At the ML-r2SCAN+U on a learned potential's paths level, Ba migration by the interstitial mechanism in Ba2CoTi2O7 (P-421m) (charge: 2, path: the easiest) shows a migration barrier of 0.77 eV.